Machine-learning estimates, not calculations

Pnma PtGe(001) on P-3m1 Ho2O2Se(01-11) by ML-predicted r2SCAN+rVV10 (remark: this method failed a lab check: work of separation) -> W_sep 0.99 J m⁻²